Values estimated by a neural network for real and hypothetical materials (not calculations)

formula	symmetry	functional	longitudinal acoustic velocity [km/s]
Co<sub>5</sub>YCa<sub>4</sub>	P4/mmm, no. 123	ML-r2SCAN	4.46
C<sub>16</sub>H<sub>12</sub>CdO<sub>6</sub>S<sub>4</sub>	P-4m2, no. 115	ML-r²SCAN+rVV10	3.92
Au<sub>2</sub>HNpS<sub>4</sub>	I-42m, no. 121	ML-r2SCAN	3.19
NdNi2Sb2	P4/nmm	ML-r2SCAN	4.32
Sr<sub>3</sub>Ta<sub>14</sub>Ge<sub>4</sub>Au<sub>4</sub>C<sub>2</sub>	P-6, no. 174	ML-r2SCAN	4.31
Ti4GaSbC2	P-6m2	ML-r2SCAN	6.82
Ti6In8Ir3Rh5	P4/mmm	ML-r2SCAN	4.89
Ru<sub>2</sub>Ni<sub>3</sub>	Pm, no. 6	ML-r2SCAN	6.17